Task: estimate the ML-HSE06 result for FeAsO₄ (001) in P2/c (from the bulk band edges).
Answer: ionization potential 9.13 eV

Q: What does ML-r2SCAN give for Ga₁₄ZnSc₉Zr₃Ca₃ in R3m?
A: The compression modulus is 77 GPa.

Q: What does ML-HSE06 give for Ta₄Cs₆O₁₃ in P4/mmm?
A: The estimated E_gap is 3.49 eV.

Q: What does ML-HSE06 give for SrSnAs2 in I-42d?
A: The estimated E_gap is 0.91 eV.

Task: estimate the ML-r2SCAN+rVV10 result for Sc₂Si₂O₇ in P1̄.
Answer: compression modulus 156 GPa

Q: What does ML-r2SCANh give for K₄Hf₄Si₃SnAs₆O₃₃ in C2/m (remark: without LO-TO splitting)?
A: The highest optical phonon frequency at Γ is 1096 1/cm.

Q: What does ML-r2SCAN+rVV10 give for Si-Zr-O-N glass (cation ratio Si:Zr = 95:5, N/(N+O) = 0.36) (remark: a learned potential made the glass)?
A: The energy of formation is -2.20 eV per atom.

Q: What does ML-r2SCAN give for largely disordered Pt₃Y deposited on ZrO₂ (remark: a learned potential made the glass; this method failed a lab check)?
A: The EWF is 4.34 eV.

Task: estimate the ML-r2SCAN+rVV10 with HSE06 band edges result for R-3m TlErS2(0001) on P63mc GaN(10-10) (remark: 4f levels left out).
Answer: valence-band offset (TlErS₂ minus GaN) 1.94 eV

Task: estimate the ML model of a dielectric-dependent hybrid + spin-orbit coupling result for the junction between PbSnO₃ and KNbO₃, strained to AgTaO₃ (001) (remark: this method failed a lab check).
Answer: valence-band offset (PbSnO₃ minus KNbO₃) 0.52 eV

Q: What does ML-r2SCAN+rVV10 with HSE06 band edges give for Fm-3m PbTe(100) on Pmn21 Cu3PSe4(010)?
A: The valence-band offset (PbTe minus Cu₃PSe₄) is 0.26 eV.

Task: estimate the ML-r2SCAN result for ZrLa₃N₄ (101̄) in C2/c.
Answer: E_surf 0.76 J/m2

Task: estimate the ML-r2SCAN, quasi-harmonic to first order result for Ni₇Sr₂ in R3̄m.
Answer: αV/3 at room temperature (r2SCAN) 13.6 10⁻⁶/K

Q: What does ML-HSE06 give for Ga₂Te₂Se in I4₁md?
A: The high-frequency dielectric constant is 6.39.

Task: estimate the ML-r2SCAN with hybrid band edges result for Tm₀.₉Nb₀.₁O₁.₆ on 1L-MoS₂ (remark: a learned potential made the glass; this method failed a lab check; 4f levels left out).
Answer: electron tunneling barrier 3.05 eV

Q: What does ML-r2SCAN+rVV10 with HSE06 band edges give for interstitial H in Te in R-3 (remark: further charges may be stable)?
A: The (0/+1) CTL above the VBM is 0.60 eV.